Machine-learning estimates, not calculations

formula; theory; remark; work of separation per unit area [J m⁻²]
Ni3Sn4 (20-1) (C2/m)/RbLuSe2 (0001) (R-3m); ML-predicted r²SCAN+rVV10; this method failed a lab check: work of separation; 0.5
Cmcm LaRh(111) on P4/mmm TiAlN2(001) [rock salt (100)]; ML-predicted r²SCAN+rVV10; -; 2
P-6m2 ZrTe(10-11) on Pa-3 PdAs2(110); ML-predicted r²SCAN+rVV10; -; 2.1
zinc oxide (10-10) (P6_3mc)/copper selenophosphate (110) (Pmn2_1); ML-predicted r²SCAN+rVV10; -; 0.7